ML-r2SCAN+rVV10 with HSE06 band edges gives the S self-interstitial in monoclinic Ba6SeS5 in C2/m (remark: further charges may be stable) an ε(1+/0) − Ev of 0.33 eV.